# Machine-learning estimates for real and hypothetical materials (not simulated directly)

[ML-r2SCAN with HSE06 band edges] Ca₂P₂S₆ [P2₁/c, #14], N dopant on a S site (remark: further charges may be stable): (0/-) defect level below the bottom of the conduction band = 3.16 eV
[ML-HSE] Pt₂AgPS₄ [Pmn2₁, #31], Pt monovacancy (remark: further charges may be stable): (0/-) defect level below the bottom of the conduction band = 1.08 eV
[ML-r2SCAN+rVV10 with HSE06 band edges] Cd2TeSe [P-4m2], Ag on Cd's site (remark: further charges may be stable): (0/-) defect level below the bottom of the conduction band = 1.10 eV
[ML-r2SCAN with HSE06 band edges] cesium fluoroborate (CsBF₄) [Pnma, #62], O dopant on a F site (remark: further charges may be stable): (0/-) defect level below the bottom of the conduction band = 4.57 eV
[ML-DD-RSH-CAM] SnInCuS₄ [I4̄, #82], Cu monovacancy (remark: further charges may be stable): (0/-) defect level below the bottom of the conduction band = 1.73 eV
[ML-r2SCAN with HSE06 band edges] calcium thiocyanate (Ca(SCN)₂) [C2/c, #15], Si dopant on a N site (remark: further charges may be stable): (0/-) defect level below the bottom of the conduction band = 1.96 eV
[ML-HSE] HfAg₈S₆ [Pna2₁, #33], Si dopant on a Hf site (remark: further charges may be stable): (0/-) defect level below the bottom of the conduction band = 0.01 eV
[ML-r2SCAN with HSE06 band edges] zinc-blende indium(III) nitride, Mg dopant on an In site (remark: further charges may be stable): (0/-) defect level below the bottom of the conduction band = 0.48 eV